We used a machine-learned model to estimate what the named method would give for every value below; these are not calculations or measurements. Some random noise has been added.

Estimated film-substrate work of separation (including relaxation, with the impurity remaining on the surface where it is more stable) for the Al3Sc(111)/Ti-ended aluminium diboride-type TiB2(0001) interface after the addition of 0.62 ML of Cl (remark: not checked against measurements) (ML-r2SCAN): 0.0 J/m2.
Method: ML-r2SCAN+rVV10; property: relaxed work of adhesion; structure: an overlayer of RuAl(110) on rhombohedral perovskite-type LaAlO3(10-14) with H at 3/4 monolayer coverage at the buried interface (remark: this method failed a lab check: a work of adhesion's change between two substrates); value: 1.81 J/m2.
Note that the ML-r2SCAN work of separation for Ru(0001) on rutile-type RuO2(110) with N impurities at 6.8e14 cm⁻² trapped beneath the film (remark: not checked against measurements) is 1.3 J/m2.
What does ML-r2SCAN+rVV10 give for the work of separation of Mo(110) on Sc2O3(110) (bixbyite structure) with Mg at an areal density of 2.9 nm^-2 where the two meet (remark: this method failed a lab check: a work of adhesion's change between two substrates)? about 1.7 J/m2.
We report the ML-r2SCAN+rVV10 relaxed film-substrate work of separation for Ru(0001) deposited over Cl at an areal density of 5.2 nm^-2 on LiAlO2(100) (γ-LiAlO2 structure) (remark: this method failed a lab check: a work of adhesion's change between two substrates) as 0.4 J/m².
We report the ML-r2SCAN+rVV10 film-substrate work of separation (including relaxation, with the impurity remaining on the surface where it is more stable) for Rh(111) on FeSi-type CoSi(001) with a sheet density of 7.3e14 Cr atoms per cm² trapped beneath the film (remark: this method has passed no lab check, and failed one on pairs that react) as 4.68 J/m².
For the TiN(001)/B-ended Ta2B(001) (CuAl2 structure) interface after the addition of C at 0.12 monolayer coverage (remark: this method has passed no lab check, and failed one on pairs that react), the relaxed work of separation expected from ML-r2SCAN+rVV10 is 2.41 J/m².
The ML-r2SCAN+rVV10 value of the relaxed separation energy per unit area for TiN(001) on TiSi2(001) (C49 structure) with O at 11.6 atoms per nm² trapped beneath the film (remark: this method has passed no lab check, and failed one on pairs that react) is 1.4 J/m2.
For Al3Sc(111) on NbB(010) (CrB structure) with 0.25 ML of F trapped beneath the film (remark: not checked against measurements), the relaxed film-substrate work of separation expected from ML-r2SCAN is 2.29 J/m2.
The short answer is that the ML-r2SCAN work of separation after relaxation for RuAl(110) deposited over a sheet density of 8.8e14 Mg atoms per cm² on WC-ended W2C(110) (ζ-Fe2N structure) (remark: not checked against measurements) is 2.2 J/m2.
Note that the ML-r2SCAN work of separation (relaxed, with the impurity staying on whichever surface gives the lower energy) for the interface between Ti(0001) and rutile-type ZnF2(100) containing 13.7 B atoms per square nanometre (remark: not checked against measurements) is about 0.9 J/m².
We report the ML-r2SCAN impurity-modified work of separation for an interface holding 0.30 ML of F between Cd(0001) and HfO2(110) (polar orthorhombic hafnia structure) (remark: not checked against measurements) as about 1.37 J/m².
Estimated work of separation (relaxed separated slabs minus the joined interface, per unit area, with the impurity on its preferred side) for Pd(111) bonded to Si2N2O(110) (sinoite structure) with O at 10.9 atoms per nm² in between (remark: this method failed its lab check) (ML-r2SCAN+rVV10): 2.28 J/m2.
The relaxed adhesion energy (work per area to split the interface, minimized over which surface keeps the impurity) for Ag(001) deposited over 6.1e14 Cl atoms per square centimetre on MgF2(110) (rutile structure) (remark: not checked against measurements), according to ML-r2SCAN, is about 0.2 J/m².
Q: What is the ML-r2SCAN separation energy per unit area (after relaxation, impurity kept on the side that minimizes the energy) for Ni2B(101) (CuAl2 structure) coated with Pt(111), with C at an areal density of 9.4 nm^-2 at the boundary (remark: not checked against measurements)? A: about 2.2 J/m2.
Applied to NiAl(110) on TiO2-ended cubic perovskite-type SrTiO3(001) with 6.6e14 atoms/cm² of Cl between them (remark: not checked against measurements), ML-r2SCAN gives the interfacial work of separation as 0.5 J/m2.
